Neural-network predictions for real and hypothetical materials.

ML-HSEsol predicts that Ba₆Cd₃C₁₁N₄O₆ (R-3m, No. 166) has an optical permittivity ε_opt of 3.96. ML-r²SCAN gives Na₈Sn (I4/mmm, No. 139) a shear modulus of 5.2 GPa. ML-r2SCAN+rVV10 predicts that Mo₅B₆ (Cmmm, No. 65) has a shear modulus of 206 GPa. ML-r²SCAN gives Sr₂YSbO₆ (R-3, No. 148) (remark: without LO-TO splitting) a maximum zone-center phonon frequency (no LO-TO splitting) of 766 cm^-1. ML-r²SCAN predicts that ScB12 on In2AsP(110) has an areal energy density of the interface of 1.60 J m-2. ML-r2SCAN+D3 predicts that melt-quenched amorphous GaGeS (atomic ratio Ga:Ge:S = 20:38:42) (remark: a learned potential made the glass) has an E_form of -0.28 eV/atom. ML-r²SCAN predicts that Sr₂CaSi₃Pd₂Pt₄ (Pnma, No. 62) has an intrinsic resistivity at 300 K of 44.0 micro-ohm cm. ML-r²SCAN predicts that ScNbNi₂Al₂ (I-42d, No. 122) has a shear modulus of 75 GPa. ML-r2SCAN+rVV10 gives MnTi₅Te₁₀ (C2, No. 5) a bulk elastic modulus of 37.9 GPa. ML-r2SCAN+rVV10 with HSE06 band edges predicts that Te_S in KLiWS₄ (P-1, No. 2) (in the growth limit that most favours this defect) (remark: further charges may be stable) has a formation energy (EF = Eg/2) of 0.66 eV. ML-r2SCAN+rVV10 gives a neutral Se vacancy in ZrAsSe (Immm) (Se-rich) a formation energy E_f of 3.06 eV. ML-r2SCAN+rVV10 gives melt-quenched amorphous La–Ta–O (20.3 at.% La, 14.1 at.% Ta and 65.6 at.% O) (remark: a learned potential made the glass) an E-modulus of 85 GPa. an ML model of a dielectric-dependent hybrid with spin–orbit coupling predicts that the KₓAg₁₋ₓNbO₃ (x = 0.5)/AgNbO₃ interface (substrate: KTaO₃(001)) (remark: this method failed a lab check) has a ΔEc (second layer relative to the first layer) of -0.05 eV. ML-r2SCAN+rVV10 gives a film of bcc Na (100) on monoclinic SrAl₄O₇ (100) (remark: this method failed a lab check) an interface separation energy of 0.72 J m-2. ML-r2SCAN+rVV10 with HSE06 band edges predicts that 1L TiS₃ supported on Zn (0001) (remark: this method failed a lab check) has a Schottky barrier to the conduction band of 0.22 eV. ML-r²SCAN gives melt-quenched amorphous FeNbSiP (atomic ratio Fe:Nb:Si:P = 34:6:27:33) (remark: a learned potential made the glass) a volumetric mass density of 5.50 g cm⁻³. ML-r²SCAN gives V₄Ni₂P₃ (Amm2, No. 38) a bulk elastic modulus of 196 GPa. ML-HSE06 gives Mn on Ga's site in Ca5Ga6O14 (Cmc21) (remark: further charges may be stable) an E(+1/0) - E_VBM of 2.02 eV. ML-r²SCAN predicts that Ca₂MgGeS₄ (P3m1, No. 156) has a hole effective mass mp* of 0.81 m0. ML-r²SCAN gives a (110)-oriented PbZr₃O₈ surface (P4/nbm, No. 125) an ionization potential (IP) of 6.99 eV. ML-r2SCAN+rVV10 predicts that the (010) surface plane of CrP₃O₉ (chromium metaphosphate) (P2₁/c, No. 14) has a surface energy γ of 1.06 J m-2. ML-r²SCAN gives amorphous Al50Hf21Sc17Si12 oxynitride with 50% N (remark: a learned potential made the glass) an ε(0) of 14.3. ML-HSE06 gives KYMo₂O₈ (C2/c, No. 15) a predicted energy band gap of 4.63 eV. ML-HSE06 gives V_Ge in CdGe₆Bi₂Se₁₀ (R3m, No. 160) (remark: further charges may be stable) an E(0/−1) - E_VBM of 0.02 eV. an ML model of a dielectric-dependent hybrid with spin–orbit coupling gives the YInO₃/BaₓPb₁₋ₓTiO₃ (x = 0.5) interface (substrate: AgTaO₃(001)) (remark: this method failed a lab check) a ΔEv (first layer relative to the second layer) of -0.79 eV. ML-r2SCAN+rVV10 gives a film of cubic TiN (100) on tetragonal InGaSb₂ (112) [zincblende (110)] (remark: this method failed a lab check) an interface separation energy of 0.75 J m-2. ML-r2SCAN with HSE06 band edges gives N_O in Sr₄Hf₃SnO₁₂ (P-1, No. 2) (in the growth limit that most favours this defect) (remark: further charges may be stable) a formation energy (EF = Eg/2) of 2.24 eV. an ML model of a dielectric-dependent hybrid with spin–orbit coupling predicts that the β-Ga₂O₃/β-(InₓGa₁₋ₓ)₂O₃ (x = 0.25) interface (substrate: β-Ga₂O₃(−201)) (remark: this method failed a lab check) has a ΔEv (first layer relative to the second layer) of -0.32 eV. ML-r2SCAN+U and HSE06 gives CsMnCl₃·2H₂O (Pcca, No. 54) an optical permittivity ε_opt of 2.59. ML-PBEsol predicts that the (131) surface of Ca3Au2Ge2 (Cmmm) has an E_vac − EF of 3.36 eV. ML-r²SCAN predicts that RhAl₄ (C2/c, No. 15) has an intrinsic resistivity at 300 K of 31.7 micro-ohm cm. an ML model of a dielectric-dependent hybrid with spin–orbit coupling gives the SrZrₓTi₁₋ₓO₃ (x = 0.5)/BaₓCa₁₋ₓHfO₃ (x = 0.5) interface (substrate: NaTa₀.₇₅Nb₀.₂₅O₃(001)) (remark: this method failed a lab check) a ΔEv (first layer relative to the second layer) of 0.19 eV.